Estimates, from a fitted model

Columns: ML-estimated bulk modulus [GPa]; ML-estimated heat conductivity [W/(m K)]; ML-estimated maximum zone-centre phonon frequency [cm-1]
KMg2N2: 66 8.9 615
I5V: 10 0.68 286
F6K3Sc: 36 2.18 506
CuO6Si2Sr: 80 3.29 1114
ClGaO: 32 6.4 770
Cd3Se: 47 8.4 145
GeLi2Sr: 34 2.00 356
Ga8PtSc2: 90 30.2 273
PbCl0.04F1.96: 60 1.01 288
BaBiSeO: 45 1.02 462
Cd0.96Au0.04: 54 69 126
CrN4P3: 100 16.1 1049
Gd0.95Bi0.05FeSe3: 60 1.26 249
Al2O18Si6Zn3: 150 4.84 1126
Bi3Gd4: 58 1.37 153
BaCrFe2P4: 90 3.63 443